According to ML-DFT-r2SCAN, monoclinic KCr$_5$S$_8$ (space group C2/m, No. 12) (absolute temperature 300 K) has a k$_L$ (no isotope scattering) of 4.4 W/m-K. At the ML-r2SCAN+rVV10 level, rhombohedral Ba$_3$MgPaS$_6$ (space group R-3c, No. 167) (absolute temperature 300 K) shows a k$_L$ (no isotope scattering) of 2.06 W/m-K. At the ML-r2SCAN+rVV10 level, rhombohedral CdSn$_2$GeSe$_4$ (space group R3m, No. 160) shows an isotopically pure average lattice thermal conductivity at 300 K (r2SCAN, BTE) of 0.88 W/m-K. At the ML-DFT-r2SCAN level, monoclinic zirconium(IV) nitride (Zr$_3$N$_4$) (space group C2/c, No. 15) (absolute temperature 300 K) shows a k$_L$ (no isotope scattering) of 6.5 W/m-K.